Estimated by a model fitted to DFT

Formula  Theory  Remark  Result
Pnnm CuSe2(001) on P42/nmc ZrO2(101)  ML-predicted r2SCAN+rVV10  this method failed a lab check: work of separation  separation work 0.7 J m⁻²
face-centered cubic Pd(110)/trigonal CaZn2As2(10-11) interface  ML-predicted r2SCAN+rVV10  this method failed a lab check: work of separation  separation work 2.4 J m⁻²
Au(111) on TiB(210) (FeB structure)  ML-predicted r2SCAN+rVV10  this method has passed no lab check, and failed one on pairs that react  ideal work of separation (W_sep) 2.9 J m⁻²
I4/mmm MoSi2(110) on Pbcn Mo2C(010)  ML-predicted r2SCAN+rVV10  -  separation work 4.4 J m⁻²
Ta(110)/BaWO4(101)  ML-predicted r2SCAN+rVV10  this method failed a lab check: a work of adhesion's change between two substrates  ideal work of separation (W_sep) 0.9 J m⁻²
hexagonal V2AlC(10-10)/orthorhombic GeS(100) interface  ML-predicted r2SCAN+rVV10  this method failed a lab check: work of separation  separation work 1 J m⁻²
I4/m Ba2CaWO6(001) on Pnma AlO2H(100)  ML-predicted r2SCAN+rVV10  -  separation work 1.2 J m⁻²
orthorhombic GdAlO3(100)/cubic RbI(110) interface  ML-predicted r2SCAN+rVV10  -  separation work 0.5 J m⁻²
tetragonal ZrSiS(001)/CsCl-type TbMg(100) interface  ML-predicted r2SCAN+rVV10  -  separation work 2 J m⁻²
tetragonal Y2BiO2(001)/face-centered cubic Pd(110) interface  ML-predicted r2SCAN+rVV10  -  separation work 3.6 J m⁻²
tetragonal AgInSe2(110)/rhombohedral GeTe(11-20) interface  ML-predicted r2SCAN+rVV10  -  separation work 0.6 J m⁻²
Ba(110)/GaN(10−10)  ML-predicted r2SCAN+rVV10  this method failed its lab check  ideal work of separation (W_sep) 1.7 J m⁻²